ML-DFT-r2SCAN gives InPtZn (No. 189) a phonon-limited resistivity at 300 K of 13.8 μΩ cm. ML-DFT-r2SCAN predicts that V2CSe2 (No. 164) has a phonon-limited resistivity at 300 K of 71 μΩ cm. ML-DFT-PBEsol predicts that Ir5Mg (No. 191) has a phonon-limited resistivity at 300 K of 26.0 μΩ cm. ML-DFT-r2SCAN gives La2GeS (No. 166) a phonon-limited resistivity at 300 K of 59 μΩ cm.